Q: What does ML-r2SCAN+rVV10 give for Sn2Sr5As6 in Pbam?
A: The electron effective mass along c is 0.095 m_0.

Q: What does ML-r2SCAN meta-GGA give for Cs2RbBiF6 in Fm-3m?
A: The S-wave velocity V_S is 1.46 km/s.